ML estimates (not simulated directly)

Calculations on non-crystalline (Al2O3)0.581(SiO2)0.291(La2O3)0.128 with ML-r2SCAN with HSE06's shift (remark: a learned potential made the glass; this method failed a lab check) yield an estimated E_Tauc of 6.44 eV. With ML-r2SCAN with HSE06's shift, we obtain for amorphous Al89Ca7Si4 oxide (remark: a learned potential made the glass; this method failed a lab check) an estimated E_Tauc of 5.61 eV. Calculations on non-crystalline (K2O)0.348(SiO2)0.582(Al2O3)0.071 with ML-r2SCAN with HSE06's shift (remark: a learned potential made the glass; this method failed a lab check) yield an estimated E_Tauc of 5.42 eV. With ML-r2SCAN with HSE06's shift, we obtain for amorphous S33Zn27Sn21Ti19 oxide (remark: a learned potential made the glass; this method failed a lab check) an estimated E_Tauc of 4.14 eV. With ML-r2SCAN with HSE06's shift, we obtain for non-crystalline (ZrO2)0.57(Ta2O5)0.199(La2O3)0.126(HfO2)0.106 (remark: a learned potential made the glass; this method failed a lab check) an estimated E_Tauc of 4.97 eV. With ML-r2SCAN with HSE06's shift, we obtain for non-crystalline TiO0.8N0.8 (remark: a learned potential made the glass; this method failed a lab check) an estimated E_Tauc of 2.86 eV. Calculations on amorphous Sb18Zn7Se52Te23 with ML-r2SCAN with HSE06's shift (remark: a learned potential made the glass; this method failed a lab check) yield an estimated E_Tauc of 0.93 eV. Calculations on non-crystalline (HfO2)0.592(Al2O3)0.254(La2O3)0.155 with ML-r2SCAN with HSE06's shift (remark: a learned potential made the glass; this method failed a lab check) yield an estimated E_Tauc of 5.73 eV. With ML-r2SCAN with HSE06's shift, we obtain for amorphous Si59Mg35Y6 oxynitride with 45% N (remark: a learned potential made the glass; this method failed a lab check) an estimated E_Tauc of 4.91 eV. With ML-r2SCAN with HSE06's shift, we obtain for non-crystalline Si0.87Ta0.13O0.528N1.025 (remark: a learned potential made the glass; this method failed a lab check) an estimated E_Tauc of 3.65 eV. With ML-r2SCAN with HSE06's shift, we obtain for amorphous Na75Ca25 oxide (remark: a learned potential made the glass; this method failed a lab check) an estimated E_Tauc of 3.16 eV. Calculations on non-crystalline Si0.51Al0.27Ca0.22O1.525N0.08 with ML-r2SCAN with HSE06's shift (remark: a learned potential made the glass; this method failed a lab check) yield an estimated E_Tauc of 6.21 eV. Calculations on non-crystalline P20Te16Se64 with ML-r2SCAN with HSE06's shift (remark: a learned potential made the glass; this method failed a lab check) yield an estimated E_Tauc of 1.18 eV. Calculations on non-crystalline (La2O3)0.754(ZrO2)0.246 with ML-r2SCAN with HSE06's shift (remark: a learned potential made the glass; this method failed a lab check) yield an estimated E_Tauc of 4.97 eV. Calculations on amorphous Zr16Se41Te43 with ML-r2SCAN with HSE06's shift (remark: a learned potential made the glass; this method failed a lab check) yield an estimated E_Tauc of 0.90 eV. Calculations on amorphous Ni65Hf35 oxynitride with 51% N with ML-r2SCAN with HSE06's shift (remark: a learned potential made the glass; this method failed a lab check) yield an estimated E_Tauc of 2.94 eV. With ML-r2SCAN with HSE06's shift, we obtain for non-crystalline Zr0.65Al0.19B0.16O0.894N0.621 (remark: a learned potential made the glass; this method failed a lab check) an estimated E_Tauc of 3.42 eV. Calculations on non-crystalline (La2O3)0.227(ZrO2)0.368(HfO2)0.282(BaO)0.123 with ML-r2SCAN with HSE06's shift (remark: a learned potential made the glass; this method failed a lab check) yield an estimated E_Tauc of 5.27 eV. With ML-r2SCAN with HSE06's shift, we obtain for non-crystalline (Nb2O5)0.869(TiO2)0.131 (remark: a learned potential made the glass; this method failed a lab check) an estimated E_Tauc of 4.13 eV. Calculations on amorphous Hf39Zn36Si25 oxide with ML-r2SCAN with HSE06's shift (remark: a learned potential made the glass; this method failed a lab check) yield an estimated E_Tauc of 4.96 eV. Calculations on non-crystalline (Al2O3)0.342(ZrO2)0.403(HfO2)0.134(TiO2)0.121 with ML-r2SCAN with HSE06's shift (remark: a learned potential made the glass; this method failed a lab check) yield an estimated E_Tauc of 4.48 eV. With ML-r2SCAN with HSE06's shift, we obtain for amorphous Ti81Al19 oxide (remark: a learned potential made the glass; this method failed a lab check) an estimated E_Tauc of 4.05 eV. With ML-r2SCAN with HSE06's shift, we obtain for non-crystalline (SiO2)0.773(Y2O3)0.184(B2O3)0.043 (remark: a learned potential made the glass; this method failed a lab check) an estimated E_Tauc of 6.56 eV. Calculations on non-crystalline Ti25Si5As14Te56 with ML-r2SCAN with HSE06's shift (remark: a learned potential made the glass; this method failed a lab check) yield an estimated E_Tauc of 1.10 eV.